Q: What does ML-r²SCAN and r²SCAN+rVV10 give for MgSe (magnesium selenide) [P3221, No. 154]?
A: The sub-gap reflectivity R is 0.14.

Task: estimate the ML-HSE06 result for BeF5Rb3 [I4/mcm, No. 140].
Answer: sub-gap reflectivity R 0.028

Task: estimate the ML-HSE06 result for SrAl2O4 [Ama2].
Answer: sub-gap reflectivity R 0.057

Q: What does ML-r²SCAN and HSE06 give for O5Sr2W [P212121, No. 19]?
A: The sub-gap reflectivity R is 0.10.

Task: estimate the ML-HSE06 result for Eu2Ga4O9 [Pbam].
Answer: sub-gap reflectivity R 0.10

Q: What does ML-r²SCAN and r²SCAN+rVV10 give for As2Bi2HgS19 [Pm, No. 6]?
A: The sub-gap reflectivity R is 0.19.

Task: estimate the ML-HSE06 result for Sr2SO5 [C2/m].
Answer: sub-gap reflectivity R 0.054

Task: estimate the ML-r2SCAN result for EuKMg4P5 [P-1, No. 2].
Answer: sub-gap reflectivity R 0.23

Task: estimate the ML-r²SCAN+U and HSE06 result for F4FrMn [C2/c, No. 15].
Answer: sub-gap reflectivity R 0.048

Task: estimate the ML-HSE06 result for Ac3Lu13O24 [C2].
Answer: sub-gap reflectivity R 0.10

Task: estimate the ML-r2SCAN result for Ca2N4SrU [Pmn21, No. 31].
Answer: sub-gap reflectivity R 0.17

Q: What does ML-r²SCAN and r²SCAN+rVV10 give for Bi3GaTe6 [R3m, No. 160]?
A: The sub-gap reflectivity R is 0.43.

Q: What does ML-HSE06 give for Ba5Te4S [Immm]?
A: The sub-gap reflectivity R is 0.15.

Q: What does ML-HSE06 give for KLi2SeTaTe3 [P4/mmm, No. 123]?
A: The sub-gap reflectivity R is 0.13.

Task: estimate the ML-HSE06 result for O6Sc2W [Pmn21, No. 31].
Answer: sub-gap reflectivity R 0.13

Q: What does ML-r2SCAN give for InSc3N4 [Cm]?
A: The sub-gap reflectivity R is 0.20.

Task: estimate the ML-r2SCAN result for BaSrMgZnO4 [P-1].
Answer: sub-gap reflectivity R 0.09

Task: estimate the ML-r2SCAN result for ordered Sc0.25Ga0.75N [Cm, No. 8].
Answer: sub-gap reflectivity R 0.17

Task: estimate the ML-r²SCAN and r²SCAN+rVV10 result for Ba2In3LuN6 [C2/m, No. 12].
Answer: sub-gap reflectivity R 0.22

Q: What does ML-HSE06 give for Ag16B8Ga7S32Y [I-4, No. 82]?
A: The sub-gap reflectivity R is 0.18.

Q: What does ML-r2SCAN give for Ba5N5V [Pbcm, No. 57]?
A: The sub-gap reflectivity R is 0.19.

Task: estimate the ML-HSE06 result for BaLi2RuF8 [P2/m].
Answer: sub-gap reflectivity R 0.045

Q: What does ML-r2SCAN give for ErHO5S [Cc, No. 9]?
A: The sub-gap reflectivity R is 0.067.

Task: estimate the ML-HSE06 result for N2SrTi [P4/nmm, No. 129].
Answer: sub-gap reflectivity R 0.19

Task: estimate the ML-r²SCAN and r²SCAN+rVV10 result for AgAlP2S6 [C2, No. 5].
Answer: sub-gap reflectivity R 0.18

Task: estimate the ML-r2SCAN result for Na2Te (disodium telluride) [Fm-3m, No. 225].
Answer: sub-gap reflectivity R 0.11

Q: What does ML-HSE06 give for ordered Mg0.5Zn0.5CoF5 [C2/c, No. 15]?
A: The sub-gap reflectivity R is 0.049.

Q: What does ML-HSE06 give for Ca10O24SeTa6 [P-3, No. 147]?
A: The sub-gap reflectivity R is 0.11.

Task: estimate the ML-r²SCAN and r²SCAN+rVV10 result for Bi3ScSe6 [R-3, No. 148].
Answer: sub-gap reflectivity R 0.30

Q: What does ML-HSE06 give for CaO6SnTe [P312, No. 149]?
A: The sub-gap reflectivity R is 0.08.

Q: What does ML-HSE06 give for Mg2Sc3Ta3O14 [Cc]?
A: The sub-gap reflectivity R is 0.12.

Q: What does ML-r²SCAN+U and HSE06 give for Ba3Ni2O5 [P4/nmm, No. 129]?
A: The sub-gap reflectivity R is 0.13.